# ML estimates for known or invented materials

At the ML model of a dielectric-dependent hybrid with spin–orbit coupling level, LaAl0.5In0.5O3/Ba0.5Pb0.5ZrO3 on Ba0.5Pb0.5ZrO3(001) (remark: this method failed a lab check) shows a barrier height for electrons going from LaAl0.5In0.5O3 to Ba0.5Pb0.5ZrO3 of -0.88 eV.

At the ML model of a dielectric-dependent hybrid with spin–orbit coupling level, PbZr0.75Ti0.25O3/Ca0.5Pb0.5HfO3 on SrZr0.75Sn0.25O3(001) (remark: this method failed a lab check) shows a barrier height for electrons going from PbZr0.75Ti0.25O3 to Ca0.5Pb0.5HfO3 of 1.38 eV.